Surrogate-model predictions for materials that may not exist:

Formula, Space group, Method, Predicted band gap [eV]
Ca3Pt2P4, C2/m, ML-HSE, 0.00
Ac₂O(CN₂)₂, "C2/c, #15", ML-HSE, 4.85